Machine-learned estimates follow: all values approximate what the named method would give, and none is a calculation or measurement. Some random noise has been added.

The ML-predicted r²SCAN interface segregation energy (lowest-energy interface site minus semiconductor bulk site) for the molybdenum interstitial at an interface site in the Ca (fcc)/SiGe (100) stack (remark: an idealized interface) is -0.8 eV.
Density functional theory with ML-predicted HSE06 puts the association energy (neutral defects, positive if bound) for the (V_Si + Sb_Ge) complex in zinc-blende SiGe (alloy with ordered site occupancy) at 1.4 eV.
For a system consisting of an interface between YGe and Si (111) containing the Mo_i defect (remark: an idealized interface), the ML-predicted r²SCAN interface segregation energy (lowest-energy interface site minus semiconductor bulk site) is about -1.1 eV.
When the S-Al pair (S_{Si}–Al_{i}) in diamond cubic Si is treated with ML-predicted HSE06, the binding energy (neutral pair from neutral constituents, energy cost of separating the pair) is 1.99 eV.
With exchange and correlation described by ML-predicted r2SCAN+rVV10, the relaxed separation work (lower of the values for leaving the impurity on the film or on the substrate) for Pd (001) in contact with β-silicon nitride-type Si3N4 (0001) across an interface containing sulfur at a coverage of 0.90 ML (remark: this method failed its lab check) is 1.1 J m⁻².
Checked the ML-predicted HSE06 binding energy (positive if they attract) (between neutral defects) for a B–P defect pair (B_{i}–P_{Se}) in zinc-blende ZnSe and got 2.9 eV.
In the case of the PdSn/Si (111) heterointerface hosting the phosphorus-on-Si substitution (remark: an idealized interface), the interfacial segregation energy from ML-predicted r²SCAN is -0.6 eV.
With ML-predicted r²SCAN, the interfacial work of separation (both surfaces relaxed, impurity retained by the one that binds it more strongly) for Cu (001) on TiSi-terminated Ti5Si3 (0001) with nitrogen at a coverage of 1/2 ML between them (remark: not checked against measurements) is 0.80 J m⁻².
ML-predicted HSE06 predicts the binding energy (positive means attraction) for neutral pair from neutral constituents for the complex formed by substitutional Mo and substitutional La in diamond-cubic germanium (Fd-3m) to be 2.0 eV.
Going by ML-predicted r²SCAN, the segregation energy (final minus initial energy as the dopant leaves the semiconductor interior for the best interface site) for one hafnium atom in an interstitial position located at the Si (111)/Pd (fcc) boundary (remark: an idealized interface) should be about -2.4 eV.
We consider a nearest-neighbor P_{Y}–Clᵢ pair in cubic Y₂O₃ (No. 206), for which the ML-predicted HSE06 binding energy for neutral defects (positive = bound) is about 4.83 eV.
For Mg on Si's site next to Pd on Si's site in beta-Si3N4 (P63/m), the binding energy (positive if they attract) (between neutral defects) expected from ML-predicted HSE06 is 1.4 eV.
Entry for RhSi (110) coated with Pb (001), with manganese at an areal density of 4.3 nm^-2 at the boundary (remark: not checked against measurements): ML-predicted r²SCAN interfacial work of separation = about 1.45 J m⁻².
ML-predicted HSE06 total vacancy-dopant binding energy for a single Se3InV defect in diamond cubic Si (Fd-3m) (remark: all defects neutral): 9.2 eV.
The table lists the ML-predicted HSE06 complex binding energy (neutral pair from neutral constituents, positive if bound) for the Ag_Si–Na_i complex in silicon as 1.1 eV.
If ML-predicted HSE06 is used for Br on N's site next to interstitial Fe in wurtzite GaN (P63mc), the resulting binding energy (positive if they attract) (between neutral defects) is about 0.5 eV.
For the interface between Os (0001) and Nb2O5 (110) containing 8.2 chlorine atoms per square nanometre (remark: not checked against measurements), ML-predicted r²SCAN gives the interfacial work of separation as about 0.0 J m⁻².
The short answer is that the ML-predicted HSE06 interstitial detachment energy (cost of moving the added interstitial far from the cluster, all species neutral) for the defect in diamond cubic silicon made by adding fluorine at an interstitial site to a single Ge2V defect is about 2.8 eV.
